# ML estimates

Pb3Li14Cs2O14 (space group Immm, orthorhombic); ML-r2SCAN+U; valence-band hole effective mass: 3.8 m0
SnSrNaCsH6 (space group P2_1, monoclinic); ML-r2SCAN; valence-band hole effective mass: 1.22 m0
C18H14N2O2Ru2 (space group P2, monoclinic); ML-r2SCAN+rVV10; valence-band hole effective mass: 10.9 m0
BMoO4Cl (space group P-1, triclinic); ML-r2SCAN; valence-band hole effective mass: 3.3 m0
GaAlIrO6 (space group P-31c); ML-r2SCAN; valence-band hole effective mass: 2.48 m0
Ca8BiMo15O32 (space group C2/m); ML-r2SCAN+U; valence-band hole effective mass: 7.4 m0
Cs5H3Br2 (space group Fm-3m, cubic); ML-r2SCAN+rVV10; valence-band hole effective mass: 3.16 m0
Cd2Cs2Te2S (space group C2/m, monoclinic); ML-r2SCAN+rVV10; valence-band hole effective mass: 1.00 m0
YSbS4 (space group C2/m); ML-r2SCAN+rVV10; valence-band hole effective mass: 0.97 m0
ordered Ba3Sr0.25Ca0.75Ru2O9 (space group P-3m1, trigonal); ML-r2SCAN; valence-band hole effective mass: 7.8 m0
LaSbI6 (space group C2, monoclinic); ML-r2SCAN+rVV10; valence-band hole effective mass: 1.55 m0
Fe2BaF6 (space group C2/m, monoclinic); ML-r2SCAN+U; valence-band hole effective mass: 30.9 m0